Estimates for ideal, clean interfaces

Within ML-r²SCAN+rVV10, P4/mmm Sr2Nb5O9(001) on P4/mmm BaNb7O9(001) is found to have an interfacial work of separation of 2.56 J m⁻².
Within ML-r²SCAN+rVV10, Pm-3m HfRu(110)/P63/mmc Ti3SiC2(10-12) is found to have an interfacial work of separation of 4.01 J m⁻².
Within ML-r²SCAN+rVV10, Fm-3m TiC(100)/I-42d CuInS2(110) (remark: this method failed a lab check: work of separation) is found to have an interfacial work of separation of 0.91 J m⁻².
Within ML-r²SCAN+rVV10, the interface between CoAl(110) and fluorite-structured CdF2(111) (remark: this method failed a lab check: a work of adhesion's change between two substrates) is found to have an interfacial work of separation of 1.06 J m⁻².
Within ML-r²SCAN+rVV10, Pnma PtSi(100)/P63/mmc Ti2GaC(0001) is found to have an interfacial work of separation of 4.47 J m⁻².
Within ML-r²SCAN+rVV10, Pm-3m TbZn(100) on Pm-3m KMgF3(100) (remark: this method failed a lab check: work of separation) is found to have an interfacial work of separation of 0.9 J m⁻².
Within ML-r²SCAN+rVV10, Pm-3m HfRu(100)/Pm-3m Ti3AlN(110) is found to have an interfacial work of separation of 5.3 J m⁻².
P63/mcm Ti5Si3(10-10)/Fm-3m DyH2(110) was studied in ML-r²SCAN+rVV10, where its interfacial work of separation equals 2.44 J m⁻².